Estimates, from a fitted model

# ML-estimated volume per atom [Å³/atom]; ML-estimated elastic modulus [GPa]; ML-estimated thermal conductivity [W m⁻¹ K⁻¹]
KNa2B6BrO10 is 12.47, 75, 2.23
KV2H6Ge2P2O10 is 11.81, 66, 1.97
ZnKBi is 32.1, 37, 2.11
CsYbP2S6 is 25.8, 30, 1.06
Ca3Ni5In2O11 is 11.12, 190, 4.99
sodium erbium fluoride Na3Er2F9 is 12.83, 76, 2.50
CuBi3I2Cr2 is 28.3, 33, 1.03
Li4Si5O12 is 11.42, 120, 4.73
Sr2ScSeTe6 is 30.9, 48, 4.47
Cs5CuSe27Ti6 is 28.8, 28, 0.64
TmK3Si3H2O10 is 13.76, 74, 1.43
zirconium oxide ZrO3 is 11.56, 180, 6.9
Ta4O9F8 is 13.81, 110, 3.55
cerium barium molybdenum oxide CeBaMo3O12 [P-1] is 15.01, 69, 1.84
LaO is 17.13, 170, 42.8
Rb3I2Zn4Br13 is 34.3, 15, 0.419